Machine-learning estimates, not calculations

According to ML-r2SCAN+rVV10, RuB2(110) (Pmmn) on a BaSrTi2O6(100) (I4mm) [perovskite (110)] substrate (remark: this method failed a lab check: work of separation) has a work of separation of 1.94 J m⁻².